Machine-learning estimates, not calculations

crystal & theory & remark & ideal work of separation [J/m²] \\
\hline
P6/mmm La₁₀Si₈O₃(101̄0) deposited on Fm3̄m Al(111) & ML-predicted r2SCAN+rVV10 & - & 1.72 \\
Im3̄m Nb(111) deposited on P4/nmm LaSF(001) & ML-predicted r2SCAN+rVV10 & this method failed a lab check: work of separation & 1.83 \\
Cmcm ZrSi(010) deposited on Pnma IrGe(001) & ML-predicted r2SCAN+rVV10 & - & 2.92 \\
P4₂/mnm TaO₂(110) deposited on P6₃/mmc WSe₂(0001) & ML-predicted r2SCAN+rVV10 & this method failed a lab check: work of separation & 0.34 \\
Pm3̄n W(110) deposited on P2₁/m HfTe₃(001) & ML-predicted r2SCAN+rVV10 & - & 2.07 \\
R3̄m LaCuO₂(011̄2) deposited on P3̄m1 SnS₂(0001) & ML-predicted r2SCAN+rVV10 & - & 0.58 \\
P6/mmm LaZn₅(0001) deposited on R3̄m PtCoO₂(0001) & ML-predicted r2SCAN+rVV10 & - & 5.19 \\
Pm3̄m BaNbO₃(100) deposited on P4₂/mnm FeF₂(110) & ML-predicted r2SCAN+rVV10 & this method failed a lab check: work of separation & 1.42 \\